Estimates, from a fitted model

# ML-estimated enthalpy of formation [eV atom⁻¹]
TmP | -1.74
Pd3Ca4O10 | -1.87
Ag2Ga | -0.05
W10MoV2 | -0.05
DyKO2 | -3.08
Se3Cl7 | -0.36
MnH2SeO5 | -1.24
AlBa3Te4Cl | -1.80
SnEu | -0.81
In2Nb12Ba3 | 0.02
PdBi4 | -0.14
FeNd2TeClO6 | -2.53
Ca6Te3O14 | -2.51
InHg2Cl5 | -1.01
SiNiO3 | -2.38
Co2Rb4SbCl13 | -1.56
TaLa2 | 0.09
Sr3Sb2NiO9 | -2.39
Pt2AlHf | -1.14
Ru2FeO4 | -1.22
Yb3IO4 | -3.31
Yb2SnS5 | -1.56
N2Zr3 | -1.63